Output of a DFT surrogate for real and hypothetical materials (not simulated directly):

| Formula | Symmetry | System | Theory | Remark | Result |
|---|---|---|---|---|---|
| Ge₈LaRu₆Sr | Pmm2, no. 25 | - | ML-DFT-HSE06 | - | predicted band gap 0.00 eV |
| La2Np3ScTe6S3 | Pm | at 300 K | ML-DFT-r2SCAN | - | isotopically pure lattice thermal conductivity 1.38 W/(m K) |
| AgBTe2 | I-42d | Te vacancy | ML-r²SCAN with HSE06 band edges | further charges may be stable | transition level above valence band (0/-1) 0.74 eV |
| Al₄W₁₁ (11̄0) | P1̄, no. 2 | - | ML-DFT-r2SCAN | - | work function 4.58 eV |